Estimates for ideal, clean interfaces

Within surrogate r2SCAN+rVV10, Ir(001) on B-ended ReB2(0001) (rhenium diboride structure) (remark: this method has passed no lab check, and failed one on pairs that react) is found to have a work of separation of 4.4 J/m². an orthorhombic Pd7Se4 (100)/orthorhombic Ge2ON2 (110) junction was studied in surrogate r2SCAN+rVV10 (remark: this method failed a lab check: work of separation), where its work of separation equals 1.6 J/m². a rhombohedral Al2O3 (0001)/trigonal Nd2O2S (0001) junction was studied in surrogate r2SCAN+rVV10, where its work of separation equals 1.9 J/m². Within surrogate r2SCAN+rVV10, Pt(111) on Li2O(110) (antifluorite structure) (remark: this method failed a lab check: a work of adhesion's change between two substrates) is found to have a work of separation of 1.4 J/m². an orthorhombic CaTi2O4 (001)/orthorhombic Zr3AlN (001) junction was studied in surrogate r2SCAN+rVV10, where its work of separation equals 2.3 J/m². Within surrogate r2SCAN+rVV10, an α-Ti2Se (100)/D03 Fe3Al (111) junction is found to have a work of separation of 3.5 J/m². Within surrogate r2SCAN+rVV10, a cubic LaRu2 (110)/orthorhombic GdAlO3 (001) junction (remark: this method failed a lab check: work of separation) is found to have a work of separation of 2 J/m². Within surrogate r2SCAN+rVV10, a hexagonal PrBr3 (10-10)/rhombohedral ZnSnF6 (01-12) junction is found to have a work of separation of 0.3 J/m². P63/mmc C(0001) on Pnma NiGe(001) was studied in surrogate r2SCAN+rVV10, where its work of separation equals 0.4 J/m². Fdd2 Sr3As4(010) on Pnma MoO3(100) was studied in surrogate r2SCAN+rVV10, where its work of separation equals 1.1 J/m². Within surrogate r2SCAN+rVV10, a cubic BaMoO3 (110)/tetragonal BaZrN2 (001) junction (remark: this method failed a lab check: work of separation) is found to have a work of separation of 0.7 J/m². Within surrogate r2SCAN+rVV10, Pmmn TaNi3(001) on Fm-3m Co2FeAl(111) is found to have a work of separation of 3.9 J/m². a C49 ZrSi2 (010)/tetragonal CoSn2 (101) junction was studied in surrogate r2SCAN+rVV10, where its work of separation equals 2.2 J/m². an orthorhombic V2C (110)/CsCl-type TbZn (100) junction was studied in surrogate r2SCAN+rVV10, where its work of separation equals 3.7 J/m². Fm-3m ZrN(100) on R-3m RbHoO2(10-14) was studied in surrogate r2SCAN+rVV10 (remark: this method failed a lab check: work of separation), where its work of separation equals 1.4 J/m². Within surrogate r2SCAN+rVV10, a CsCl-type PrHg (110)/tetragonal NbP (103) junction is found to have a work of separation of 2.1 J/m². Within surrogate r2SCAN+rVV10, a hexagonal CdS (10-10)/tetragonal CaO2 (001) junction is found to have a work of separation of 0.4 J/m². Within surrogate r2SCAN+rVV10, I4/mmm TiAl3(112) on Fd-3m LuIr2(100) is found to have a work of separation of 4.5 J/m². a hexagonal Hf (10-10)/orthorhombic TlF (001) junction was studied in surrogate r2SCAN+rVV10 (remark: this method failed a lab check: work of separation), where its work of separation equals 2.3 J/m². Within surrogate r2SCAN+rVV10, Pm-3m ZrRh3(110) on Pnma Sb2Se3(100) (remark: this method failed a lab check: work of separation) is found to have a work of separation of 2.4 J/m². a hexagonal Be (0001)/cubic SrTl (111) junction was studied in surrogate r2SCAN+rVV10, where its work of separation equals 1.8 J/m². Within surrogate r2SCAN+rVV10, a tetragonal FePt (001)/α-Ta (110) junction is found to have a work of separation of 6 J/m². Within surrogate r2SCAN+rVV10, a L12 CuAu3 (110)/hexagonal Ti (10-10) junction is found to have a work of separation of 4.1 J/m². Within surrogate r2SCAN+rVV10, Fm-3m LaSe(100) on P-6m2 MoP(10-10) is found to have a work of separation of 2.3 J/m². Within surrogate r2SCAN+rVV10, an orthorhombic ScAlN2 (100) [wurtzite (11-20)]/hexagonal K3As (0001) junction is found to have a work of separation of 0.9 J/m². an orthorhombic YGe (111)/hexagonal Ru (0001) junction was studied in surrogate r2SCAN+rVV10, where its work of separation equals 3.4 J/m². a hexagonal MgB2 (0001)/orthorhombic BaH2 (100) junction was studied in surrogate r2SCAN+rVV10 (remark: this method failed a lab check: work of separation), where its work of separation equals 2.1 J/m². Within surrogate r2SCAN+rVV10, a zinc-blende ZnTe (100)/cubic NaCl (100) junction is found to have a work of separation of 0.2 J/m². Within surrogate r2SCAN+rVV10, I4/mcm Mo2B(211) on P4/nmm LaOCl(001) (remark: this method failed a lab check: work of separation) is found to have a work of separation of 0.8 J/m². a cubic MgPd (100)/hexagonal MoS2 (0001) junction was studied in surrogate r2SCAN+rVV10 (remark: this method failed a lab check: work of separation), where its work of separation equals 1.1 J/m². Within surrogate r2SCAN+rVV10, a TaN (10-10) (P-62m)/tetragonal BiOBr (001) junction (remark: this method failed a lab check: work of separation) is found to have a work of separation of 0.9 J/m². Within surrogate r2SCAN+rVV10, a cubic ZnSe (110)/cubic CoCr2O4 (110) junction is found to have a work of separation of 1.1 J/m².